| compound | symmetry | theory | plasma frequency [eV] |
|---|---|---|---|
| Hf<sub>2</sub>Os<sub>3</sub>Si | #166 | ML-r2SCAN | 3.38 |
| YNbMn<sub>4</sub> | #164 | ML-r2SCAN | 1.73 |
| Ho<sub>2</sub>OPb<sub>2</sub> | #127 | ML-r2SCAN | 3.89 |
| W<sub>3</sub>GeB<sub>3</sub> | #63 | ML-r2SCAN | 4.34 |
| Hf<sub>4</sub>IrPd | #124 | ML-r2SCAN | 2.38 |
| Mo<sub>7</sub>Zr | #44 | ML-r2SCAN | 6.34 |
| Sc3Rh2Ge4 | C2/m | ML-r2SCAN | 2.86 |
| MnFe<sub>5</sub>Al<sub>6</sub> | #65 | ML-r2SCAN | 2.71 |